At the ML-r²SCAN+rVV10 with HSE06 band edges level, antisite S on the Se sublattice (S(Se)) in Ag2SnSSe2 (Cmc21) (optimal growth conditions for forming the defect) (remark: further charges may be stable) shows a defect formation energy with E_F halfway between the VBM and CBM of -0.02 eV.

At the ML-HSE06 level, NbRhCuIn (F-43m) shows a predicted band gap E_g of 0.24 eV.

According to ML-r²SCAN, the (001) surface of CuIn2Mg (Pmm2) has a surface energy per unit area of 0.59 J/m^2.

At the ML-r²SCAN+rVV10 with HSE06 band edges level, the Hf-terminated strontium hafnate (010) (orthorhombic perovskite structure)/osmium(0001) interface shows an n-SBH of 2.73 eV.

At the ML-r²SCAN+rVV10, without spin-orbit coupling, averaged at 300 K, over all directions level, Ca6La3Mo2RuO18 (C2/m) shows a mean hole effective mass m_h* of 10.9 m_0.

According to ML-r²SCAN+rVV10, CaAgSeBr (R-3m) has a hole effective mass of 2.02 m_0.

According to ML-HSE06, Li2ZnAlF7 (Imma) has an electronic part of the relative permittivity (ε_el) of 1.96.

At the ML-r²SCAN and HSE06 level, SrCuF6 (P-1) shows a static relative permittivity of 10.1.

According to ML-r²SCAN, Cr2UW2O10 (C2/m) (remark: without LO-TO splitting) has a highest Γ-point phonon frequency of 792 cm⁻¹.

According to ML-r²SCAN, SrLaInO4 (Pca21) has a predicted band gap E_g of 3.36 eV.

According to ML-HSE06, Ga substituting for O (Ga(O)) in As2O5 (P21/m) (remark: further charges may be stable) has a donor level (+/0) above E_v of 2.96 eV.

According to ML-BEEF-vdW, on RPBE's structures, the Pd5InGe (113) surface (P4/mmm) has a BEEF-vdW hydrogen adsorption energy E_ads of -0.40 eV.